Output of a DFT surrogate for materials that may not exist (not calculations)

cubic LaCa7 (space group Fm-3m) was studied in ML-r2SCAN, where its Pugh ratio (K/G) equals 1.81.
Within ML-r2SCAN, tetragonal Na3TiCuPd3F24 (space group P-42m) is found to have a Pugh ratio (K/G) of 2.21.
Sr5MgCu4 (space group P4/mmm) was studied in ML-r2SCAN, where its Pugh ratio (K/G) equals 1.83.
tetragonal MgBe2B2 (space group I4/mmm) was studied in ML-r2SCAN, where its Pugh ratio (K/G) equals 1.33.
Within ML-r2SCAN, trigonal HgSb2O6 (space group P-31m) is found to have a Pugh ratio (K/G) of 3.26.
orthorhombic CuNiCoTe4 (space group Imma) was studied in ML-r2SCAN, where its Pugh ratio (K/G) equals 2.49.
Within ML-r2SCAN, SrTa2AuSi (space group I4mm) is found to have a Pugh ratio (K/G) of 2.10.
CaLa2RuC4 (space group C2/m) was studied in ML-r2SCAN, where its Pugh ratio (K/G) equals 2.67.
Within ML-r2SCAN, Zr3Ni2Au3 (space group P-62m) is found to have a Pugh ratio (K/G) of 2.59.
Within ML-r²SCAN+U, triclinic CaNiRhO6 (space group P1) is found to have a Pugh ratio (K/G) of 2.24.
monoclinic Sn5GeSe6 (space group C2/m) was studied in ML-r²SCAN+rVV10, where its Pugh ratio (K/G) equals 1.70.
Within ML-r2SCAN, hexagonal InGaTe3 (space group P61) is found to have a Pugh ratio (K/G) of 1.69.
Within ML-r²SCAN+rVV10, HfSnPd4O12 (space group P1) is found to have a Pugh ratio (K/G) of 1.92.
Within ML-r²SCAN+rVV10, SrSc3Ni4Bi14 (space group P4/mmm) is found to have a Pugh ratio (K/G) of 2.92.
Within ML-r2SCAN, monoclinic MnPtCu4 (space group C2/m) is found to have a Pugh ratio (K/G) of 2.74.
Within ML-r2SCAN, K2SnTeO6 (space group P-31c) is found to have a Pugh ratio (K/G) of 2.05.
Within ML-r2SCAN, tetragonal YCrCoB2 (space group I-4m2) is found to have a Pugh ratio (K/G) of 1.49.
Within ML-r2SCAN, tetragonal Sc2HfGa (space group P4/mmm) is found to have a Pugh ratio (K/G) of 1.62.
Within ML-r2SCAN, tetragonal Hf2NbP2 (space group P4/mbm) is found to have a Pugh ratio (K/G) of 1.80.
Within ML-r2SCAN, rhombohedral LaZr8Mn3Ni3Au15 (space group R-3m) is found to have a Pugh ratio (K/G) of 3.34.
Within ML-r2SCAN, tetragonal Mg2Pt4Si2B (space group I4/mmm) is found to have a Pugh ratio (K/G) of 4.24.
TaFe2Si2Pt (space group P4/mmm) was studied in ML-r2SCAN, where its Pugh ratio (K/G) equals 2.29.
tetragonal HfZrIr2As2 (space group I4mm) was studied in ML-r2SCAN, where its Pugh ratio (K/G) equals 2.77.
InNi11Ir2W2 (space group Fm-3m) was studied in ML-r2SCAN, where its Pugh ratio (K/G) equals 2.32.